Rough figures, taken from calculations and perturbed at random

formula & case & method & binding energy E$_b$ for neutral pair from neutral constituents (positive if bound) [eV] \\
\hline
Si & substitutional gallium impurity adjacent to the copper interstitial & approximate HSE06 hybrid DFT & 2.11 \\
monoclinic HfO$_2$ & substitutional indium impurity at the hafnium site adjacent to a substitutional zirconium impurity at the hafnium site & approximate HSE06 hybrid DFT & 0.39 \\